Machine-learning estimates for known or invented materials (not calculations):

Q: What does ML-r2SCAN give for a-La–Mg–Si–O (28.3 at.% La, 12.7 at.% Mg, 1.3 at.% Si and 57.7 at.% O) (remark: a learned potential made the glass)?
A: The DC dielectric constant is 23.

Q: What does ML-HSE06 + SOC give for the InxAl1−xSb (x = 0.8125)/InxGa1−xSb (x = 0.875) interface, coherently strained to (001)-oriented InAs (remark: this method failed a lab check)?
A: The CBM of In0.875Ga0.125Sb relative to In0.8125Al0.1875Sb is -0.2 eV.

Q: What does ML-r2SCAN give for IrTc on an amorphous HfO2 substrate, with 2 O/nm² at the interface (remark: a learned potential made the glass)?
A: The W_sep (unrelaxed) is 2.5 J m⁻².

Q: What does ML-r²SCAN with HSE06's shift give for amorphous Ti62Ta38 oxide (remark: a learned potential made the glass; this method failed a lab check)?
A: The estimated E_Tauc is 4.2 eV.

Task: estimate the ML-r²SCAN+U result for CaTa2V2MoRu6Se28 (space group P212121).
Answer: formation enthalpy -0.6 eV atom⁻¹

Q: What does ML-r2SCAN give for largely disordered Nb3Rh on amorphous HfO2 with 7 O/nm² between them (remark: a learned potential made the glass)?
A: The W_sep (unrelaxed) is 3.2 J m⁻².

Task: estimate the ML-r2SCAN result for a MnSi contact on O-terminated diamond(100).
Answer: energy per unit interface area -0.9 J m⁻²

Task: estimate the ML-r2SCAN result for Nb2Cd2Ni2GeO11 (space group Fdd2) (remark: without LO-TO splitting).
Answer: highest-frequency Γ mode without LO–TO splitting 828 cm^-1

Q: What does ML-r²SCAN+rVV10 give for Cd(0001) deposited on Mo-terminated rhombohedral MoB2-type MoB2(0001) (remark: this method failed a lab check)?
A: The work of separation W_sep is 2.8 J m⁻².

Task: estimate the ML-r²SCAN+rVV10 result for TlRhGeS4 (space group C2/c).
Answer: G-modulus 19 GPa

Q: What does ML-r2SCAN give for MgVGe (space group Pnma)?
A: The formation enthalpy is -0.3 eV atom⁻¹.

Task: estimate the ML-r²SCAN with HSE06 band edges result for a substitutional Cl impurity at the O site (Cl_O) in Bi2Ti4O11 (space group C2/c) (in the growth regime where the defect forms most readily) (remark: further charges may be stable).
Answer: defect formation enthalpy with the Fermi energy at midgap 1.1 eV